orthorhombic AgGaSiS4 [Imma] was studied in ML-HSE06, where its estimated VBM–CBM gap equals 1.52 eV.

rhombohedral Cs6TeF12 [R-3] was studied in ML-r²SCAN, where its formation enthalpy equals -2.70 eV atom⁻¹.

Within ML-r2SCAN+rVV10 with HSE06 band edges, α2-Ti3Al(0001) on a tetragonal AlInP2(100) [zincblende (110)] substrate (remark: this method failed a lab check) is found to have an n-type Schottky barrier height of 0.75 eV.

Within ML-r²SCAN, an amorphous SiO2–HfO2 dielectric stack incorporating a layer of Ga–Pa–O with cation fractions of 50% Ga and 50% Pa (remark: a learned potential made the glass; this method failed a lab check; the HfO2 is largely crystalline) is found to have a ΔV_T of -0.034 V.

An In atom occupying a Ga lattice site (InGa) in trigonal BiGaTeO6 [P312] (in the growth that favours it most) was studied in ML-r2SCAN with HSE06 band edges (remark: further charges may be stable), where its defect formation enthalpy with the Fermi energy at midgap equals 0.30 eV.

an amorphous SiO2–HfO2 dielectric stack incorporating a layer of Cs–Be–O with cation fractions of 75% Cs and 25% Be was studied in ML-r²SCAN (remark: a learned potential made the glass; this method failed a lab check; the HfO2 is largely crystalline), where its ΔV_T equals -1.914 V.

Within an ML model of the study of a defect (r2SCAN+rVV10, against HSE06's band edges), interstitial B (B(i)) in hexagonal indium antimonide [P6_3mc] (remark: further charges may be stable) is found to have a ΔE_f of the defect at midgap under optimal growth conditions for its formation of 3.90 eV.

Within ML-r²SCAN, the barium–zinc anti-site defect pair in orthorhombic Ba2AgZn2 [Amm2] (charge: 0) is found to have an E_f (close antisite pair) of 1.70 eV.